Surrogate-model predictions

{"compound": "3C-SiC", "system": "diffusion of the H_Si-V_Si complex, charge state -2", "method": "surrogate r2SCAN meta-GGA", "migration barrier [eV]": 4.44}
{"compound": "monoclinic HfO2", "system": "diffusion of the Br_O-V_O complex, charge state +1", "method": "ML-predicted HSE06 hybrid DFT", "migration barrier [eV]": 3.02}